Q: What does ML-r²SCAN+rVV10 with HSE06 band edges give for the triclinic HfZrO$_4$(001) [baddeleyite (001)]/HfS$_2$(0001) heterointerface?
A: The E$_v$(film) - E$_v$(substrate) is -1.21 eV.

Q: What does ML-r²SCAN+rVV10 give for ordered RbAsSe$_{0.5}$S$_{1.5}$(010) surface (space group P-1)?
A: The IP is 4.56 eV.

Task: estimate the ML model of a dielectric-dependent hybrid + spin-orbit coupling result for the KNbO$_3$/PbSn$_x$Ti$_{1-x}$O$_3$ (x = 0.75) heterojunction, coherently strained to (001)-oriented LaGaO$_3$ (remark: this method failed a lab check).
Answer: E$_v$(first layer) - E$_v$(second layer) -0.78 eV

Task: estimate the ML-r²SCAN+rVV10 result for BaAg$_2$SnP$_2$ (space group P-3m1).
Answer: bulk modulus K 67 GPa

Task: estimate the ML-DFT (r2SCAN) result for amorphous Al$_{0.93}$K$_{0.07}$O$_{0.791}$N$_{0.426}$ (remark: a learned potential made the glass).
Answer: static dielectric constant ε$_0$ 8.9

Task: estimate the ML-r²SCAN+rVV10 with HSE06 band edges result for the MgO(100)/Cu$_2$SiSe$_3$(010) heterointerface.
Answer: E$_v$(film) - E$_v$(substrate) -1.95 eV

Q: What does an ML model of the study of adsorption in HSE06 (starting from r²SCAN's structures) give for BaCr$_3$Bi$_8$RhO$_2$(130) surface (space group Cmcm)?
A: The energy of adsorption of NH$_3$ from the Heyd–Scuseria–Ernzerhof (HSE06) functional is -0.78 eV.

Task: estimate the ML-DFT (r2SCAN) result for La$_{12}$Cu$_6$Hg$_6$GeO$_{35}$ (space group I23) (remark: without LO-TO splitting).
Answer: highest optical phonon frequency at Γ 680 cm^-1